Estimated by a model fitted to DFT

cubic Sc2O3, C on O's site next to Re on Sc's site
functional: estimated HSE06
Fermi-level-dependent binding energy at mid-gap: 1.72 eV